Estimated by a model fitted to DFT

{"formula": "CuTe(001) [Pmmn] deposited on LiF(100) [Fm-3m]", "xc": "ML-estimated r2SCAN+rVV10", "remark": "this method failed a lab check: work of separation", "work of separation [J/m²]": 0.17}
{"formula": "I41md NbP(001) on I-42d AgAlSe2(101)", "xc": "ML-estimated r2SCAN+rVV10", "remark": "this method failed a lab check: work of separation", "work of separation [J/m²]": 2.21}